The numbers that follow are not calculations or measurements: all are machine-learned estimates of what the specified method would give. Some random noise has been added.

Evaluating the relaxed separation work (lower of the values for leaving the impurity on the film or on the substrate) for O-terminated PtCoO₂ (0001) coated with Rh (111), with 1.00 ML of S at the boundary (remark: this method has passed no lab check, and failed one on pairs that react) with surrogate r2SCAN+rVV10 gives about 0.8 J/m².
Density functional theory with surrogate r²SCAN puts the segregation energy per dopant atom for the Te_Si substitutional defect at the interface that Si (110) forms with TaGe₂ (CrSi2 type) (remark: an idealized interface) at -2.4 eV.
Result for a single In atom replacing Si at the boundary between Si (110) and a film of ZrC (remark: an idealized interface), surrogate r²SCAN level, dopant segregation energy (positive if the dopant prefers the semiconductor interior to every interface site): about -1.3 eV.
The surrogate r²SCAN segregation energy (best interface site versus semiconductor bulk, negative values favour pile-up) for the RhGa/Si (100) interface with S at an interstitial site (remark: an idealized interface) is -2.7 eV.
Property: work of separation (relaxed, with the impurity staying on whichever surface gives the lower energy); system: LaPO₄ (010) coated with TiN (001), with B at 7.0 atoms per nm² at the boundary (remark: this method failed a lab check: a work of adhesion's change between two substrates); surrogate r2SCAN+rVV10 value: about 0.7 J/m².
What does surrogate r²SCAN give for the minimum segregation energy (interface minus semiconductor interior, at the most favourable site) of C on a host lattice site at the interface between Ga and Si (111) (remark: an idealized interface)? about -0.27 eV.
If you need the minimum segregation energy (interface minus semiconductor interior, at the most favourable site) for a single Ag interstitial at the Ge (110) face beneath a layer of NiSi₂ (remark: an idealized interface), surrogate r²SCAN gives -0.80 eV.
Next is La (111) on PdSi (011) with an amount of F equivalent to 1.30 ML between them (remark: this method has passed no lab check, and failed one on pairs that react), where surrogate r2SCAN+rVV10 puts the relaxed separation energy per unit area at 2.31 J/m².
The surrogate HSE functional places the interstitial detachment energy (cost of moving the added interstitial far from the cluster, all species neutral) for O at an interstitial site added to a vacancy with four Sn on neighbouring lattice sites in diamond-cubic Ge (Fd-3m) at 0.8 eV.
The surrogate r2SCAN+rVV10 data give the work of separation (relaxed separated slabs minus the joined interface, per unit area, with the impurity on its preferred side) for the interface between Cd (0001) and CaO (110) containing Si at 12.4 atoms per nm² (remark: this method failed a lab check: a work of adhesion's change between two substrates) as about 1.30 J/m².
Based on surrogate r²SCAN, the work of separation (relaxed separated slabs minus the joined interface, per unit area, with the impurity on its preferred side) for the interface between W (110) and Ta-terminated tungsten carbide-type TaN (101̄2) containing Zr at 1/4 monolayer coverage (remark: not checked against measurements) is estimated at 4.6 J/m².
With surrogate r²SCAN, the segregation energy (final minus initial energy as the dopant leaves the semiconductor interior for the best interface site) for Bi at a site normally held by Ge located at the Ge (111)/Ca₅Si₃ boundary (remark: an idealized interface) is -1.5 eV.
With the surrogate r2SCAN+rVV10 functional, the relaxed separation work (lower of the values for leaving the impurity on the film or on the substrate) for the W (110)-on-B-terminated HfB₂ (0001) interface carrying 5.9e14 S atoms per square centimetre (remark: this method has passed no lab check, and failed one on pairs that react) works out to about 0.5 J/m².
Evaluating the work of separation (relaxed, with the impurity staying on whichever surface gives the lower energy) for Ag (111) bonded to tetragonal zirconia-type ZrO₂ (001) with B at an areal density of 8.5 nm^-2 in between (remark: not checked against measurements) with surrogate r²SCAN gives about 0.6 J/m².
For Ag on Si's site next to Sr on Si's site in beta-Si3N4 (P63/m), the binding energy Eb (positive if bound) for neutral pair from neutral constituents at the surrogate HSE level of theory is 2.1 eV.
